A fitted model's guesses for real and hypothetical materials (not first-principles results):

Formula	Space group	System	Theory	Remark	Result
(100) orthorhombic SbScS<sub>3</sub> surface	#33	-	ML-r²SCAN	-	VBM depth below vacuum 5.83 eV
monoclinic La<sub>2</sub>IrCu<sub>2</sub>	#12	-	ML-GGA-PBEsol	-	electron-phonon resistivity at 300 K 68 micro-ohm cm
orthorhombic Pd<sub>2</sub>AgSe	#63	-	ML-r²SCAN	-	estimated energy band gap 0.00 eV
In<sub>x</sub>Al<sub>1−x</sub>As (x = 0.6875)/InP heterostructure, pseudomorphic on GaSb(001)	-	-	ML-HSE06 + spin-orbit coupling	this method failed a lab check	E<sub>c</sub>(InP) - E<sub>c</sub>(In<sub>0.6875</sub>Al<sub>0.3125</sub>As) 0.08 eV
rhombohedral Eu<sub>2</sub>Pd<sub>5</sub>Pt<sub>8</sub>Au	#166	-	ML-GGA-PBEsol	-	electron-phonon resistivity at 300 K 43.3 micro-ohm cm
triclinic Tl<sub>2</sub>GeAs<sub>4</sub>Se<sub>6</sub>S<sub>2</sub>	#2	-	ML-r²SCAN+rVV10	-	estimated energy band gap 1.46 eV
tetragonal NbOBr<sub>2</sub>Cl	#113	-	ML-r²SCAN	-	formation energy per atom -1.70 eV atom⁻¹
ErS on diamond(111)	-	-	ML-r²SCAN	-	γ<sub>int</sub> 3.07 J m-2
orthorhombic Y<sub>2</sub>Al<sub>2</sub>CrIn<sub>2</sub>	#63	-	ML-GGA-PBEsol	-	electron-phonon resistivity at 300 K 81 micro-ohm cm
orthorhombic Mg<sub>2</sub>MoO<sub>4</sub>	#61	Mo vacancy diffusion, ion charge: 2, path: the easiest	ML-r²SCAN+U on a learned potential's paths	-	migration energy 1.62 eV
(11-22) hexagonal Ti<sub>5</sub>Sb<sub>3</sub> surface	#193	-	ML-r²SCAN+rVV10	-	specific surface energy 1.32 J m-2
hexagonal Y<sub>3</sub>AgAu<sub>2</sub>In<sub>3</sub>	#189	-	ML-r²SCAN	-	estimated energy band gap 0.00 eV
TmCuAl5O10	Ibam	-	ML-r²SCAN and HSE06	-	ε<sub>inf</sub> 3.21
orthorhombic Li<sub>2</sub>SiSe<sub>2</sub>S	#62	-	ML-r²SCAN+rVV10	-	valence-band hole effective mass 1.30 m_e
interface between RuMn and HfO<sub>2</sub>	-	-	ML-r²SCAN	a learned potential made the glass; this method failed a lab check	eWF 4.25 eV
monoclinic FrRbTl<sub>2</sub>F<sub>4</sub>	#10	-	ML-r²SCAN	-	formation energy per atom -2.33 eV atom⁻¹